Estimated by a model fitted to DFT

compound & symmetry & case & functional & binding energy (positive if they attract) (As_Si(+1) + Cu_Ge(-1) → As_Si–Cu_Ge(0)) [eV] \\
\hline
zincblende Si$_{0.5}$Ge$_{0.5}$ & F-43m & As–Cu defect pair (As$_{\mathrm{Si}}$–Cu$_{\mathrm{Ge}}$), an ordered alloy & estimated hybrid DFT (HSE06) & 0.92 \\